# Machine-learning estimates for real and hypothetical materials (not first-principles results)

Crystal; Symmetry; Theory; Electronic dipole polarizability [Å³ per formula unit]
Li4Gd3Ge3O12F; P-43n, cubic; ML-HSE; 30.0
Sr3In2O5F2; I4/mmm, tetragonal; ML-HSE; 18.5
RhSbO; P2_13, cubic; ML-r²SCAN; 8.3
Cu(NbF6)F; Imma, orthorhombic; ML-HSE; 8.8
K3CoF6 (potassium hexafluorocobaltate(III)); C2/m, monoclinic; ML-HSE; 10.3
K6V4Cr3P12O48; P-1, triclinic; ML-HSE; 64.6
SrMgO2; Pnma, orthorhombic; ML-HSE; 5.61
AgGaSe2; I-42d; ML-HSE; 15.5
BiS2 (bismuth disulfide); P2_1/c, monoclinic; ML-HSE; 13.3
Ca2SiTe4; C2/m, monoclinic; ML-r2SCAN and r2SCAN+rVV10; 38.3
AlVO4 (aluminum vanadate); Cmcm, orthorhombic; ML-HSE; 7.3
BaGa2SiO6; C2/c, monoclinic; ML-HSE; 13.4
LiBTeO5; Cc, monoclinic; ML-HSE; 8.2
LaF3 (lanthanum fluoride); Pm-3m, cubic; ML-HSE; 4.98
La2ScInS6; P2_1/c, monoclinic; ML-r²SCAN; 36.7
BeSi2Sb2; P1, triclinic; ML-r²SCAN; 23.2
MgPb2O3; Cmc21; ML-r²SCAN; 14.5
RbVO4; I4_1/a, tetragonal; ML-HSE; 9.2
Hg3(BO3)2 (mercury(II) orthoborate); R-3c, rhombohedral; ML-r²SCAN; 17.1
Fe17Ag3Se3O16F31; P2_1/m, monoclinic; ML-r2SCAN+U and HSE06; 52.8
AgMgGaS3; Cm, monoclinic; ML-r2SCAN and r2SCAN+rVV10; 18.1
SrPt4P6; C2/c, monoclinic; ML-r²SCAN; 33.3
AgHg2AsO4; Pbam, orthorhombic; ML-HSE; 17.3
Ba4In2Te2Se5; P4/mbm, tetragonal; ML-HSE; 60.9